Surrogate-model predictions

According to ML-predicted r²SCAN, interstitial tungsten (W_i) diffusion in Y2O3 (space group Ia-3, No. 206) (bixbyite, neutral charge state) has a migration barrier of 2.04 eV. At the ML-predicted HSE06 level, interstitial niobium (Nb_i) diffusion in La2O3 (space group P-3m1, No. 164) (hexagonal, 2+ charge state) shows a migration barrier of 1.79 eV. According to estimated HSE06, a pair made of a scandium atom occupying a germanium lattice site and an yttrium atom occupying a germanium lattice site in α-quartz GeO2 has a binding energy (positive if they attract) (between neutral defects) of 1.16 eV. At the ML-estimated HSE06 level, interstitial arsenic (As_i) diffusion in Cu2O (space group Pn-3m, No. 224) (cuprite, 1- charge state) shows a migration barrier of 0.68 eV. At the ML-predicted HSE06 level, a pair made of a boron atom occupying a gallium lattice site and a carbon interstitial defect in hexagonal GaN (remark: shallow levels aren't counted) shows a transition level above valence band (0/-1) of 3.11 eV. At the surrogate HSE06 level, Mn on Zn's site next to interstitial Fe in ZnTe (space group F-43m) shows a binding energy (positive if they attract) (Mn_Zn(-1) + Fe_i(0) → Mn_Zn–Fe_i(-1)) of 0.28 eV. At the surrogate r²SCAN level, interstitial cobalt (Co_i) diffusion in Al2O3 (space group C2/m, No. 12) (θ-phase, 2+ charge state) shows a migration barrier of 0.47 eV. According to ML-predicted HSE06, a pair made of a potassium atom occupying a hafnium lattice site and a lutetium atom occupying a hafnium lattice site in monoclinic HfO2 (space group P21/c, No. 14) has a binding energy (positive if they attract) (K_Hf(-3) + Lu_Hf(-1) → K_Hf–Lu_Hf(-4)) of -0.52 eV. According to ML-HSE06, a pair made of a silicon atom occupying an oxygen lattice site and a titanium atom occupying a gallium lattice site in monoclinic Ga2O3 (remark: shallow levels aren't counted) has a transition level above valence band (+3/+1) of 2.1 eV. At the ML-estimated HSE06 level, a pair made of a fluorine interstitial defect and a nitrogen interstitial defect in rutile SnO2 shows a binding energy (positive if they attract) (F_i(0) + N_i(+2) → F_i–N_i(+2)) of 1.31 eV. According to ML-predicted HSE06, diffusion of oxygen-site bromine via oxygen vacancies in LiTaO3 (space group R3c, No. 161) (rhombohedral, 1+ charge state) has a migration barrier of 3.65 eV. At the ML-estimated HSE06 level, a pair made of an aluminum atom occupying a silicon lattice site and an oxygen atom occupying a nitrogen lattice site in β-Si3N4 (remark: shallow levels aren't counted) shows a transition level above valence band (0/-2) of 4.79 eV. At the ML-predicted HSE06 level, a pair made of a chlorine interstitial defect and a hydrogen interstitial defect in 4H-SiC shows a binding energy (positive if they attract) (Cl_i(+1) + H_i(-1) → Cl_i–H_i(0)) of 1.48 eV. At the ML-estimated HSE06 level, a pair made of a gallium atom occupying an indium lattice site and a scandium atom occupying an indium lattice site in cubic In2O3 shows a binding energy (positive if they attract) (Ga_In(0) + Sc_In(0) → Ga_In–Sc_In(0)) of -0.01 eV. At the estimated HSE06 level, a pair made of a scandium atom occupying a tungsten lattice site and a carbon interstitial defect in 2H-WSe2 (space group P63/mmc, No. 194) shows a binding energy (positive if they attract) (Sc_W(-2) + C_i(+1) → Sc_W–C_i(-1)) of 1.56 eV. According to surrogate HSE06, Re on Ga's site next to Sn on In's site in CuAu-I ordered InGaAs2 (space group P-4m2) (an ordered alloy) has a binding energy (positive if they attract) (Re_Ga(+1) + Sn_In(+1) → Re_Ga–Sn_In(+2)) of -0.24 eV. According to ML-HSE06, Si on Zn's site next to Y on In's site in InGaZnO4 (space group P2/m) (an ordered alloy) has a binding energy (positive if they attract) (Si_Zn(+2) + Y_In(0) → Si_Zn–Y_In(+2)) of 0.1 eV. At the ML-HSE06 level, a pair made of a tantalum atom occupying a hafnium lattice site and a tungsten atom occupying a hafnium lattice site in zircon-type HfSiO4 shows a binding energy (positive if they attract) (Ta_Hf(-1) + W_Hf(-2) → Ta_Hf–W_Hf(-3)) of 0.39 eV. At the estimated HSE06 level, a pair made of a substitutional arsenic atom and a substitutional palladium atom in diamond cubic Si (remark: shallow levels aren't counted) shows a transition level above valence band (0/-1) of 1.02 eV. At the ML-predicted HSE06 level, Re on Zn's site next to interstitial K in wurtzite ZnO (space group P63mc) shows a binding energy (positive if they attract) (Re_Zn(+1) + K_i(+1) + e⁻ → Re_Zn–K_i(+1)) of -0.42 eV. According to ML-estimated HSE06, interstitial nitrogen (N_i) diffusion in SnO (space group P4/nmm, No. 129) (tetragonal, 1+ charge state) has a migration barrier of 1.5 eV. According to ML-predicted HSE06, a pair made of a molybdenum atom occupying an aluminum lattice site and a tantalum atom occupying an aluminum lattice site in wurtzite AlN (space group P63mc, No. 186) has a binding energy (positive if they attract) (between neutral defects) of 1.3 eV. At the ML-estimated r²SCAN level, Ge migration by the interstitial mechanism in ZnS (space group F-43m) (zinc-blende, charge -2) shows a migration barrier of 0.96 eV. At the ML-HSE06 level, a pair made of a molybdenum atom occupying a gallium lattice site and a lithium interstitial defect in zinc-blende GaAs shows a binding energy (positive if they attract) (Mo_Ga(+1) + Li_i(+1) → Mo_Ga–Li_i(+2)) of -0.16 eV. According to surrogate HSE06, a pair made of a gallium atom occupying an oxygen lattice site and a sulfur atom occupying an oxygen lattice site in α-quartz SiO2 has a binding energy (positive if they attract) (Ga_O(+1) + S_O(0) → Ga_O–S_O(+1)) of 1.3 eV. At the ML-HSE06 level, interstitial phosphorus (P_i) diffusion in Si2N2O (space group Cmc21, No. 36) (orthorhombic, neutral charge state) shows a migration barrier of 1.02 eV. At the estimated HSE06 level, interstitial beryllium (Be_i) diffusion in AlAs (space group F-43m, No. 216) (zinc-blende, 2+ charge state) shows a migration barrier of 0.45 eV. At the estimated HSE06 level, B on Hf's site next to Mg on Hf's site in HfZrO4 (space group Pc) (an ordered alloy) (remark: shallow levels aren't counted) shows a transition level above valence band (-3/-5) of 5.5 eV. According to surrogate HSE06, a pair made of a tantalum atom occupying a tungsten lattice site and a tantalum atom occupying a tungsten lattice site in tungstenite (WS2) (space group P63/mmc, No. 194) has a binding energy (positive if they attract) (Ta_W(-1) + Ta_W(-1) → Ta_W–Ta_W(-2)) of -0.63 eV. At the ML-estimated HSE06 level, Ta on Zn's site next to Ti on Zn's site in zinc-blende ZnSe (space group F-43m) (remark: shallow levels aren't counted) shows a transition level above valence band (+3/+2) of 0.61 eV. At the ML-HSE06 level, a pair made of a copper atom occupying a boron lattice site and a zirconium atom occupying a boron lattice site in h-BN shows a binding energy (positive if they attract) (Cu_B(-2) + Zr_B(+1) → Cu_B–Zr_B(-1)) of 2.27 eV. According to estimated HSE06, Hf migration by the interstitial mechanism in BeO (space group P63mc) (wurtzite, charge +4) has a migration barrier of 2.59 eV.